Surrogate-model predictions for materials that may not exist

Calculations on Na$_2$UZrN$_4$ in P2/m with ML-r2SCAN+SOC yield a spin-orbit-induced spin splitting in the valence band of 0.00 meV.

With ML-r2SCAN+SOC, we obtain for ZnInF$_3$ in P6$_3$/mmc a spin-orbit-induced spin splitting in the valence band of 0.00 meV.

With ML-r2SCAN+SOC, we obtain for Mg$_3$Sn(CO$_3$)$_4$ in R32 a spin-orbit-induced spin splitting in the valence band of 0.86 meV.

Calculations on Ba$_2$SrZn$_9$Se$_{12}$ in I4/mmm with ML-r2SCAN+SOC yield a spin-orbit-induced spin splitting in the valence band of 0.00 meV.

With ML-r2SCAN+SOC, we obtain for CaZrAg$_2$Se$_2$O$_8$ in C2/c a spin-orbit-induced spin splitting in the valence band of 0.00 meV.

Calculations on PrScGe2O7 in C2 with ML-r2SCAN+SOC yield a spin-orbit-induced spin splitting in the valence band of 0.22 meV.

Calculations on CdBe2Se3 in Fdd2 with ML-r2SCAN+SOC yield a spin-orbit-induced spin splitting in the valence band of 0.09 meV.

With ML-r2SCAN+SOC, we obtain for tetragonal RbK2NpO5 in #129 a spin-orbit-induced spin splitting in the valence band of 0.00 meV.

Calculations on BaLaSe$_2$F in P4/nmm with ML-r2SCAN+SOC yield a spin-orbit-induced spin splitting in the valence band of 0.00 meV.

With ML-r2SCAN+SOC, we obtain for Li4Ca2Si2Se7S in P21/m a spin-orbit-induced spin splitting in the valence band of 0.00 meV.

Calculations on Ba$_3$Y$_2$O$_5$S in C2/m with ML-r2SCAN+SOC yield a spin-orbit-induced spin splitting in the valence band of 0.00 meV.

With ML-r2SCAN+SOC, we obtain for NaYGe$_2$O$_6$ in C2/c a spin-orbit-induced spin splitting in the valence band of 0.00 meV.